Surrogate-model predictions

{"compound": "4H-SiC", "system": "F-Fe pair (F_C–Fe_Si)", "method": "ML-HSE", "E_bind (energy cost of separating the pair) for F_C^{•} + Fe_Si′ -> (F_C–Fe_Si)^{×} [eV]": 1.89}
{"compound": "ZnGaInO4", "space_group": "P2/m", "system": "N-Ta pair (N_O–Ta_Zn), ordered mixed crystal", "method": "ML-estimated HSE", "E_bind (energy cost of separating the pair) for Fermi level at the valence band maximum [eV]": -2.8}